Estimates, from a fitted model

# ML-estimated Debye temperature [K]; ML-estimated thermal conductivity λ [W/(m K)]; ML-estimated heat of formation [eV/atom]; ML-estimated volume per atom V₀ [Å³ per atom]; ML-estimated Young modulus [GPa]
K₃PtCl₅ = 172, 0.9, -1.70, 28.3, 19.5
Nb₀.₈Mo₀.₂ = 290, 50, -0.06, 17.41, 120
CaCo2C2 = 483, 29, -0.17, 12.05, 181
AgAs₂Lu = 239, 16, -0.73, 19.70, 101
NbTiSc = 290, 16, -0.05, 19.90, 88
Gd₂SiPd₂ = 221, 10, -0.96, 20.3, 90
OSiY = 496, 5.5, -2.41, 17.11, 167
Nb₃P₇ = 568, 15, -0.71, 15.64, 263